Surrogate-model predictions

Ca substituting for Sn next to Y occupying one Sn site in rutile SnO2 (P42/mnm) was studied in ML-predicted HSE06, where its binding energy of the 0 complex equals 1.28 eV. B replacing a Si atom next to In at a Si site in β-Si3N4 was studied in surrogate HSE06, where its binding energy in the neutral charge state equals 0.9 eV.